These calculated values have been blurred a little, so none is exact

At the approximate HSE06 level, the nearest-neighbour configuration of the Zn_Ga substitutional defect and Ge substituting for Ga in β-Ga2O3 shows a +1/0 charge-state transition energy above the VBM of 0.56 eV.
According to approximate HSE06, a zinc atom occupying an aluminum site beside silicon replacing an aluminum atom in α-Al2O3 (space group R-3c) has a transition level above valence band (0/-2) of 7.42 eV.